Machine-learning estimates, not calculations

| crystal | symmetry | case | functional | result |
|---|---|---|---|---|
| corundum (Al2O3) | - | F_O substitutional defect paired with the Be_Al substitutional defect at nearest-neighbour distance | ML-predicted HSE06 | reaction energy gain for Be_Al(-1) + F_O(+1) → Be_Al–F_O(0) 1.02 eV |
| 4H-SiC | - | Sb substituting for C paired with C occupying one Si site at nearest-neighbour distance | surrogate HSE06 | neutral-state association energy 1.78 eV |
| monoclinic HfO2 | - | nearest-neighbour configuration of the O vacancy and As occupying one O site | ML-estimated HSE06 | binding energy (Fermi level at mid-gap) 1.92 eV |
| β-Ga2O3 | C2/m | N on O's site next to interstitial Na | ML-estimated HSE06 | binding energy with pair and constituents neutral 2.24 eV |